At the ML-r²SCAN level, Ti4GeAsP2 (P-6m2) shows an elastic stiffness constant C11 of 203 GPa. At the ML-HSE level, Au1 Cs3 Cu2 P2 (#160) shows a predicted SOC-corrected minimum direct gap of 1.63 eV. According to ML-r²SCAN, Gd1 Rh4 Zn1 (#216) has a CIELAB lightness of 85.2. At the ML-r²SCAN level, Ga5 Ge6 (#164) shows a spectral width of the indefinite-permittivity range of 0.004 eV.